According to ML-r²SCAN, Rb3Sr2Zn13As11 (Ibam) has an electronic contribution to the dielectric constant from r2SCAN of 10.9. According to ML-HSE06, on the structure from r²SCANh, K2CeCdO4 (P-1) has an ion-clamped dielectric constant from the HSE06 hybrid functional of 3.58.